ML-r2SCAN+rVV10 with HSE06 band edges gives 1L-PdSe₂/Al(100) (remark: this method failed a lab check) an electron Schottky barrier of 1.07 eV.

ML-r2SCAN+rVV10 with HSE06 band edges gives 1L-MoSi₂N₄/TiC(100) (remark: this method failed a lab check) an electron Schottky barrier of 0.77 eV.

ML-r2SCAN+rVV10 with HSE06 band edges gives 1L-WSe₂/Ti₂CCl₂ (remark: this method failed a lab check) an electron Schottky barrier of 1.25 eV.

ML-r2SCAN+rVV10 with HSE06 band edges predicts that monolayer PtSe2 on In(101) (remark: this method failed a lab check) has an electron Schottky barrier of 0.62 eV.

ML-r2SCAN+rVV10 with HSE06 band edges gives monolayer α-In2Se3 (octahedral In down) on Ru(11-20) (remark: this method failed a lab check) an electron Schottky barrier of -0.05 eV.

ML-r2SCAN+rVV10 with HSE06 band edges gives 1L-SnSe₂/Ru(0001) (remark: this method failed a lab check) an electron Schottky barrier of 0.31 eV.

ML-r2SCAN+rVV10 with HSE06 band edges predicts that 1L-HfS₂/Td-WTe₂ (remark: this method failed a lab check) has an electron Schottky barrier of 0.24 eV.

ML-r2SCAN+rVV10 with HSE06 band edges gives 1L-MoSSe (Se side down)/TiSe₂ (remark: this method failed a lab check) an electron Schottky barrier of 1.67 eV.

ML-r2SCAN+rVV10 with HSE06 band edges gives 1L-α-In₂Se₃ (octahedral In down)/Co(0001) (remark: this method failed a lab check) an electron Schottky barrier of -0.31 eV.

ML-r2SCAN+rVV10 with HSE06 band edges gives monolayer MoSi2N4 on Sn(101) (remark: this method failed a lab check) an electron Schottky barrier of 0.44 eV.

ML-r2SCAN+rVV10 with HSE06 band edges predicts that 1L-phosphorene/Cu(100) (remark: this method failed a lab check) has an electron Schottky barrier of 0.42 eV.

ML-r2SCAN+rVV10 with HSE06 band edges gives monolayer SnSe2 on Bi(0001) (remark: this method failed a lab check) an electron Schottky barrier of 0.11 eV.

ML-r2SCAN+rVV10 with HSE06 band edges gives 1L-h-BN/Nb₂CS₂ (remark: this method failed a lab check) an electron Schottky barrier of 3.98 eV.

ML-r2SCAN+rVV10 with HSE06 band edges gives monolayer BiOI on graphite (remark: this method failed a lab check) an electron Schottky barrier of -0.15 eV.

ML-r2SCAN+rVV10 with HSE06 band edges predicts that 1L-WSi₂N₄/Cu(111) (remark: this method failed a lab check) has an electron Schottky barrier of 1.23 eV.

ML-r2SCAN+rVV10 with HSE06 band edges gives 1L-BiOCl/Ta(110) (remark: this method failed a lab check) an electron Schottky barrier of -0.45 eV.